Predictions of a model fitted to DFT (not simulated directly):

ML-r²SCAN+rVV10 run on CsLa3Bi5Sb3Au8 (P2_1/m, No. 11) finished: R at λ = 550 nm = 54.5 %
ML-r2SCAN meta-GGA run on LaSn2Zn9 (I4_1/amd, No. 141) finished: R at λ = 550 nm = 69.4 %